# Output of a DFT surrogate

We ran ML-r2SCAN+rVV10 on Co(0001) on Na2O(111) (antifluorite type) (remark: this method failed a lab check) and found that its ideal work of separation (W_sep) is 0.60 J/m^2.

When Mg(0001) on GaPO4(01−12) (berlinite type) is calculated with ML-r2SCAN+rVV10 (remark: this method failed a lab check), the ideal work of separation (W_sep) is 1.27 J/m^2.

When Sb(0001) on LaInO3(001) (orthorhombic perovskite type) is calculated with ML-r2SCAN+rVV10 (remark: this method failed a lab check), the ideal work of separation (W_sep) is 0.50 J/m^2.

We ran ML-r2SCAN+rVV10 on Cu(111) on Sr-ended SrVO3(001) (cubic perovskite structure) (remark: this method failed a lab check) and found that its ideal work of separation (W_sep) is 1.05 J/m^2.

We ran ML-r2SCAN+rVV10 on K(110) on YVO4(100) (zircon structure) (remark: this method failed a lab check) and found that its ideal work of separation (W_sep) is 0.73 J/m^2.

We ran ML-r2SCAN+rVV10 on Hf(0001) on Nb2C(0001) (anti-CdI2 type) (remark: this method failed a lab check) and found that its ideal work of separation (W_sep) is 4.54 J/m^2.

We ran ML-r2SCAN+rVV10 on Ni(001) on N-terminated Ta2N(11−21) (ε-Fe2N type) (remark: this method failed a lab check) and found that its ideal work of separation (W_sep) is 3.36 J/m^2.

We ran ML-r2SCAN+rVV10 on Na(110) on Al2O3(11−20) (corundum structure) (remark: this method failed a lab check) and found that its ideal work of separation (W_sep) is 0.78 J/m^2.

We ran ML-r2SCAN+rVV10 on Re(0001) on ZnTiO3(10−14) (ilmenite type) (remark: this method failed a lab check) and found that its ideal work of separation (W_sep) is 1.69 J/m^2.

When CoAl(110) on OsO2(110) (rutile type) is calculated with ML-r2SCAN+rVV10 (remark: this method failed a lab check), the ideal work of separation (W_sep) is 2.78 J/m^2.

When Rh(001) on Re-terminated ReB2(0001) (rhenium diboride type) is calculated with ML-r2SCAN+rVV10 (remark: this method failed a lab check), the ideal work of separation (W_sep) is 5.86 J/m^2.

We ran ML-r2SCAN+rVV10 on Tl(0001) on MgWO4(010) (wolframite type) (remark: this method failed a lab check) and found that its ideal work of separation (W_sep) is 0.40 J/m^2.

When Al(111) on Al-terminated Ti2AlN(0001) (211 MAX type) is calculated with ML-r2SCAN+rVV10 (remark: this method failed a lab check), the ideal work of separation (W_sep) is 2.15 J/m^2.

We ran ML-r2SCAN+rVV10 on Pt(001) on YTaO4(−111) (M′-fergusonite structure) (remark: this method failed a lab check) and found that its ideal work of separation (W_sep) is 1.14 J/m^2.

When Ag(111) on ReB2(10−10) (rhenium diboride type) is calculated with ML-r2SCAN+rVV10 (remark: this method failed a lab check), the ideal work of separation (W_sep) is 2.74 J/m^2.

When Ta(110) on TaN-terminated TaN(10−11) (tungsten carbide structure) is calculated with ML-r2SCAN+rVV10 (remark: this method failed a lab check), the ideal work of separation (W_sep) is 4.25 J/m^2.

When Ba(110) on Mo2N(101) (anti-anatase type) is calculated with ML-r2SCAN+rVV10 (remark: this method failed a lab check), the ideal work of separation (W_sep) is 1.98 J/m^2.

When Pd(111) on CaTiO3(100) (orthorhombic perovskite type) is calculated with ML-r2SCAN+rVV10 (remark: this method failed a lab check), the ideal work of separation (W_sep) is 1.09 J/m^2.

We ran ML-r2SCAN+rVV10 on NiAl(110) on MoC(10−11) (tungsten carbide type) (remark: this method failed a lab check) and found that its ideal work of separation (W_sep) is 3.22 J/m^2.

We ran ML-r2SCAN+rVV10 on Mg(0001) on SrMoO4(112) (scheelite type) (remark: this method failed a lab check) and found that its ideal work of separation (W_sep) is 0.77 J/m^2.

We ran ML-r2SCAN+rVV10 on V(110) on SnO2(101) (rutile type) (remark: this method failed a lab check) and found that its ideal work of separation (W_sep) is 4.85 J/m^2.

We ran ML-r2SCAN+rVV10 on Ag(111) on BaO-terminated BaZrO3(001) (cubic perovskite type) (remark: this method failed a lab check) and found that its ideal work of separation (W_sep) is 0.62 J/m^2.

We ran ML-r2SCAN+rVV10 on CoAl(110) on Li2CO3(001) (zabuyelite structure) (remark: this method failed a lab check) and found that its ideal work of separation (W_sep) is 0.33 J/m^2.

We ran ML-r2SCAN+rVV10 on Cu(001) on NaF(001) (rock salt structure) (remark: this method failed a lab check) and found that its ideal work of separation (W_sep) is 0.38 J/m^2.